Estimates for ideal, clean interfaces

| Crystal | Method | Remark | Work of separation W_sep [J m-2] |
|---|---|---|---|
| BeS(110) covered by c-BN(110) | ML-estimated r2SCAN+rVV10 | - | 1.2 |
| RbLuSe2(10-14) covered by Pd(111) | ML-estimated r2SCAN+rVV10 | this method failed a lab check: work of separation | 1.4 |
| LaTaO4(100) covered by NbIr(100) | ML-estimated r2SCAN+rVV10 | this method failed a lab check: work of separation | 2.2 |
| SrS2(001) covered by MoC(10-10) | ML-estimated r2SCAN+rVV10 | this method failed a lab check: work of separation | 2 |